Machine-learning estimates, not calculations

[ML-predicted r2SCAN+rVV10] orthorhombic CrB(021)/hexagonal NbN(10-10) interface: work per unit area to separate the interface into two free surfaces = 4.51 J/m^2
[ML-predicted r2SCAN+rVV10] P63/mmc WSe2(0001) on R-3m RbErS2(10-14): work per unit area to separate the interface into two free surfaces = 0.33 J/m^2